# Properties predicted by machine learning for real and hypothetical materials

Task: estimate the ML-r2SCAN+rVV10 result for Ta(110) on Ga-ended Ti2GaC(0001) (211 MAX structure) (remark: this method failed a lab check).
Answer: work of separation 4.22 J/m²